Machine-learning estimates, not calculations

formula, method, remark, work of separation [J/m2]
tetragonal Mo₃B₂(110) on top of cubic Gd₂O₃(110), surrogate r2SCAN+rVV10, this method failed a lab check: work of separation, 2.2